{"formula": "amorphous SiO2/HfO2 with an oxide layer of 75% Ho and 25% Lu", "xc": "ML-r2SCAN meta-GGA", "remark": "a learned potential made the glass; this method failed a lab check; the HfO2 is largely crystalline", "threshold voltage shift [V]": -0.314}
{"formula": "(P,Tc)O_x-inserted amorphous SiO2/HfO2 (inserted cations: 75% P, 25% Tc)", "xc": "ML-r2SCAN meta-GGA", "remark": "a learned potential made the glass; this method failed a lab check; the HfO2 is largely crystalline", "threshold voltage shift [V]": -0.459}
{"formula": "amorphous SiO2/HfO2 with an oxide layer of Sm, at 3.6×10¹⁴ cations/cm²", "xc": "ML-r2SCAN meta-GGA", "remark": "a learned potential made the glass; this method failed a lab check; the HfO2 is largely crystalline", "threshold voltage shift [V]": -0.492}
{"formula": "(B,Ra)O_x-inserted amorphous SiO2/HfO2 (inserted cations: 50% B, 50% Ra)", "xc": "ML-r2SCAN meta-GGA", "remark": "a learned potential made the glass; this method failed a lab check; the HfO2 is largely crystalline", "threshold voltage shift [V]": -0.931}
{"formula": "SiO2/HfO2 (amorphous, oxide dipole layer with La/Na = 50/50, La + Na dose: 10.9×10¹⁴ atoms/cm²)", "xc": "ML-r2SCAN meta-GGA", "remark": "a learned potential made the glass; this method failed a lab check; the HfO2 is largely crystalline", "threshold voltage shift [V]": -1.200}
{"formula": "(La,Yb)O_x-inserted amorphous SiO2/HfO2 (inserted cations: 50% La, 50% Yb)", "xc": "ML-r2SCAN meta-GGA", "remark": "a learned potential made the glass; this method failed a lab check; the HfO2 is largely crystalline", "threshold voltage shift [V]": -0.468}
{"formula": "(Ag,Sr)O_x-inserted amorphous SiO2/HfO2 (inserted cations: 50% Ag, 50% Sr)", "xc": "ML-r2SCAN meta-GGA", "remark": "a learned potential made the glass; this method failed a lab check; the HfO2 is largely crystalline", "threshold voltage shift [V]": -1.169}
{"formula": "(Ce,P)O_x-inserted amorphous SiO2/HfO2 (inserted cations: 50% Ce, 50% P)", "xc": "ML-r2SCAN meta-GGA", "remark": "a learned potential made the glass; this method failed a lab check; the HfO2 is largely crystalline", "threshold voltage shift [V]": -0.584}
{"formula": "(Nb,Ho)O_x-inserted amorphous SiO2/HfO2 (inserted cations: 75% Nb, 25% Ho)", "xc": "ML-r2SCAN meta-GGA", "remark": "a learned potential made the glass; this method failed a lab check; the HfO2 is largely crystalline", "threshold voltage shift [V]": -0.146}
{"formula": "(Na,Te)O_x-inserted amorphous SiO2/HfO2 (inserted cations: 75% Na, 25% Te)", "xc": "ML-r2SCAN meta-GGA", "remark": "a learned potential made the glass; this method failed a lab check; the HfO2 is largely crystalline", "threshold voltage shift [V]": -1.372}
{"formula": "(Ge,Pr)O_x-inserted amorphous SiO2/HfO2 (inserted cations: 50% Ge, 50% Pr)", "xc": "ML-r2SCAN meta-GGA", "remark": "a learned potential made the glass; this method failed a lab check; the HfO2 is largely crystalline", "threshold voltage shift [V]": -0.338}
{"formula": "(Ce,Ac)O_x-inserted amorphous SiO2/HfO2 (inserted cations: 75% Ce, 25% Ac)", "xc": "ML-r2SCAN meta-GGA", "remark": "a learned potential made the glass; this method failed a lab check; the HfO2 is largely crystalline", "threshold voltage shift [V]": -0.512}
{"formula": "(Ac,Be)O_x-inserted amorphous SiO2/HfO2 (inserted cations: 75% Ac, 25% Be)", "xc": "ML-r2SCAN meta-GGA", "remark": "a learned potential made the glass; this method failed a lab check; the HfO2 is largely crystalline", "threshold voltage shift [V]": -0.493}
{"formula": "(Ba,Be)O_x-inserted amorphous SiO2/HfO2 (inserted cations: 75% Ba, 25% Be)", "xc": "ML-r2SCAN meta-GGA", "remark": "a learned potential made the glass; this method failed a lab check; the HfO2 is largely crystalline", "threshold voltage shift [V]": -1.161}
{"formula": "(Dy,Pa)O_x-inserted amorphous SiO2/HfO2 (inserted cations: 75% Dy, 25% Pa)", "xc": "ML-r2SCAN meta-GGA", "remark": "a learned potential made the glass; this method failed a lab check; the HfO2 is largely crystalline", "threshold voltage shift [V]": -0.255}
{"formula": "amorphous SiO2/HfO2 with an oxide layer of 50% Sn and 50% U", "xc": "ML-r2SCAN meta-GGA", "remark": "a learned potential made the glass; this method failed a lab check; the HfO2 is largely crystalline", "threshold voltage shift [V]": -0.140}
{"formula": "(Be,P)O_x-inserted amorphous SiO2/HfO2 (inserted cations: 50% Be, 50% P)", "xc": "ML-r2SCAN meta-GGA", "remark": "a learned potential made the glass; this method failed a lab check; the HfO2 is largely crystalline", "threshold voltage shift [V]": -0.133}
{"formula": "(Mo,Ta)O_x-inserted amorphous SiO2/HfO2 (inserted cations: 50% Mo, 50% Ta)", "xc": "ML-r2SCAN meta-GGA", "remark": "a learned potential made the glass; this method failed a lab check; the HfO2 is largely crystalline", "threshold voltage shift [V]": -0.286}
{"formula": "PaO_x-inserted amorphous SiO2/HfO2", "xc": "ML-r2SCAN meta-GGA", "remark": "a learned potential made the glass; this method failed a lab check; the HfO2 is largely crystalline", "threshold voltage shift [V]": -0.213}
{"formula": "(Y,V)O_x-inserted amorphous SiO2/HfO2 (inserted cations: 75% Y, 25% V)", "xc": "ML-r2SCAN meta-GGA", "remark": "a learned potential made the glass; this method failed a lab check; the HfO2 is largely crystalline", "threshold voltage shift [V]": -0.314}
{"formula": "amorphous SiO2/HfO2 with an oxide layer of 75% Pa and 25% Na", "xc": "ML-r2SCAN meta-GGA", "remark": "a learned potential made the glass; this method failed a lab check; the HfO2 is largely crystalline", "threshold voltage shift [V]": -0.539}
{"formula": "amorphous SiO2/HfO2 with an oxide layer of 75% Nd and 25% Sc", "xc": "ML-r2SCAN meta-GGA", "remark": "a learned potential made the glass; this method failed a lab check; the HfO2 is largely crystalline", "threshold voltage shift [V]": -0.492}
{"formula": "(Ba,Bi)O_x-inserted amorphous SiO2/HfO2 (inserted cations: 50% Ba, 50% Bi)", "xc": "ML-r2SCAN meta-GGA", "remark": "a learned potential made the glass; this method failed a lab check; the HfO2 is largely crystalline", "threshold voltage shift [V]": -1.160}
{"formula": "(Ce,La)O_x-inserted amorphous SiO2/HfO2 (inserted cations: 75% Ce, 25% La)", "xc": "ML-r2SCAN meta-GGA", "remark": "a learned potential made the glass; this method failed a lab check; the HfO2 is largely crystalline", "threshold voltage shift [V]": -0.510}
{"formula": "(Ho,Sn)O_x-inserted amorphous SiO2/HfO2 (inserted cations: 50% Ho, 50% Sn)", "xc": "ML-r2SCAN meta-GGA", "remark": "a learned potential made the glass; this method failed a lab check; the HfO2 is largely crystalline", "threshold voltage shift [V]": -0.182}
{"formula": "(B,Ti)O_x-inserted amorphous SiO2/HfO2 (inserted cations: 50% B, 50% Ti)", "xc": "ML-r2SCAN meta-GGA", "remark": "a learned potential made the glass; this method failed a lab check; the HfO2 is largely crystalline", "threshold voltage shift [V]": -0.112}
{"formula": "amorphous SiO2/HfO2 with an oxide layer of 75% Ag and 25% Te", "xc": "ML-r2SCAN meta-GGA", "remark": "a learned potential made the glass; this method failed a lab check; the HfO2 is largely crystalline", "threshold voltage shift [V]": -0.911}
{"formula": "(La,Tb)O_x-inserted amorphous SiO2/HfO2 (inserted cations: 75% La, 25% Tb)", "xc": "ML-r2SCAN meta-GGA", "remark": "a learned potential made the glass; this method failed a lab check; the HfO2 is largely crystalline", "threshold voltage shift [V]": -0.594}
{"formula": "(Tl,Ga)O_x-inserted amorphous SiO2/HfO2 (inserted cations: 75% Tl, 25% Ga)", "xc": "ML-r2SCAN meta-GGA", "remark": "a learned potential made the glass; this method failed a lab check; the HfO2 is largely crystalline", "threshold voltage shift [V]": -1.036}
{"formula": "(Mg,Ti)O_x-inserted amorphous SiO2/HfO2 (inserted cations: 50% Mg, 50% Ti)", "xc": "ML-r2SCAN meta-GGA", "remark": "a learned potential made the glass; this method failed a lab check; the HfO2 is largely crystalline", "threshold voltage shift [V]": -0.180}
{"formula": "SiO2/HfO2 (amorphous, oxide dipole layer with La/Lu = 50/50, La + Lu dose: 10.9×10¹⁴ atoms/cm²)", "xc": "ML-r2SCAN meta-GGA", "remark": "a learned potential made the glass; this method failed a lab check; the HfO2 is largely crystalline", "threshold voltage shift [V]": -0.449}
{"formula": "(Tl,Ti)O_x-inserted amorphous SiO2/HfO2 (inserted cations: 75% Tl, 25% Ti)", "xc": "ML-r2SCAN meta-GGA", "remark": "a learned potential made the glass; this method failed a lab check; the HfO2 is largely crystalline", "threshold voltage shift [V]": -0.995}